compound; space group; method; result
Tb2Hf3Fe18P19Pd12; P21/m; ML-r2SCAN meta-GGA; longitudinal wave speed cL 5.35 km/s
InMn6Mg6; Immm, #71; ML-r2SCAN meta-GGA; solar absorptivity of the opaque material 31.5 %
cubic InSb(110)/cubic Cu2O(111) heterostructure; -; ML-r²SCAN+rVV10 with HSE06 band edges; conduction band lineup (InSb measured from Cu2O) -1.01 eV
Sr5OSe4; I4, #79; ML-r²SCAN+rVV10; effective mass of holes in the a–b plane 1.08 m_e
LaAlS3; Ama2; ML-r²SCAN and r²SCAN+rVV10; optical reflectivity at photon energies below Eg 0.151
AlGa2; Pmma, #51; ML-r2SCAN meta-GGA; product of resistivity and electron mean free path along the most favourable axis 6.24 ×10⁻¹⁶ Ω m²
Mg2AgPdZr; P4/nmm, #129; ML-r2SCAN meta-GGA; single-crystal elastic constant C66 44.4 GPa
Ag2Zr6In; C2/m, #12; ML-r2SCAN meta-GGA; absorption cross section per particle volume (C_abs/V) for a small sphere immersed in water, 400 to 700 nm 14.7 μm²/μm³